A fitted model's guesses for real and hypothetical materials (not calculations).

With ML-r2SCAN, we obtain for the Zn_Si + Si_Zn antisite pair in Ba₂Si₄Zn (space group Cmcm) (charge: 0) a total energy change on exchanging the positions of two nearby atoms of 0.28 eV.
Calculations on a-TiHfOxNy (Ti:Hf = 71:29, O:N = 78:22) with ML-r2SCAN+rVV10 (remark: a learned potential made the glass) yield an E-modulus of 150 GPa.
Calculations on C₂H₁₀CdCl₄N₂ (space group P2₁/c) with ML-r2SCAN+rVV10 yield an electron effective mass m* of 0.67 m_e.
With ML-HSE06 with spin–orbit coupling, we obtain for In0.9375Al0.0625As0.75Sb0.25/Al0.5Ga0.5As0.25Sb0.75 on ZnTe(110) (remark: this method failed a lab check) a barrier height for holes going from In₀.₉₃₇₅Al₀.₀₆₂₅As₀.₇₅Sb₀.₂₅ to Al₀.₅Ga₀.₅As₀.₂₅Sb₀.₇₅ of -0.05 eV.
With an ML model of a dielectric-dependent hybrid with spin–orbit coupling, we obtain for a β-Ga₁.₇₅In₀.₂₅O₃/β-AlGa₀.₅In₀.₅O₃ heterostructure, strained to β-Al₀.₅Ga₁.₅O₃ (010) (remark: this method failed a lab check) a barrier height for holes going from β-In₀.₂₅Ga₁.₇₅O₃ to β-AlIn₀.₅Ga₀.₅O₃ of 0.00 eV.
With ML-DD-RSH-CAM with spin-orbit coupling, we obtain for Cs2LiLuBr6 (space group Fm-3m) an estimated electronic band gap of 7.17 eV.
With an ML model of the study of adsorption in HSE06 (starting from r2SCAN's structures), we obtain for a (001)-oriented surface of BaGa₂Pd₂ (space group P2₁/c) an energy of sulfur adsorption with the Heyd–Scuseria–Ernzerhof (HSE06) functional of -1.85 eV.
With ML-r2SCAN, we obtain for the CaSi/O-terminated diamond(001) interface a specific interfacial energy of -4.26 J m⁻².
With ML-r2SCAN+U, we obtain for FeGd₂O₆Rh (space group P1) an E_form of -2.57 eV atom⁻¹.
With ML-r2SCAN, we obtain for a (010)-oriented surface of Co₂FePt₂ (space group Amm2) a WF of 4.97 eV.
With ML-r2SCAN+rVV10 with HSE06 band edges, we obtain for an AlB2-type YSi₂(101̄0)/orthorhombic SrZrO₃(001) stack (remark: this method failed a lab check) an n-type Schottky barrier of 1.17 eV.
With ML-r2SCAN+D4, we obtain for a (010)-oriented surface of AuNaS (space group Ccc2) an ionization energy of 4.57 eV.
Calculations on a-Ge₅₇S₁₁Se₈Te₂₄ with ML-r2SCAN with HSE06's shift (remark: a learned potential made the glass; this method failed a lab check) yield an estimated Eg (Tauc) of 0.41 eV.
With ML-r2SCAN, we obtain for the YTe/Si(111) interface, with Sn segregation a specific interfacial energy of 0.24 J m⁻².
Calculations on a (101̄4)-oriented surface of N₂SrTa (space group R3̄m) with ML-PBEsol yield a surface energy per unit area of 0.72 J m⁻².
With ML-r2SCAN+rVV10, we obtain for Ca6ZrS8 (space group Cmm2) (remark: without LO-TO splitting) a maximum zone-center phonon frequency (no LO-TO splitting) of 320 cm-1.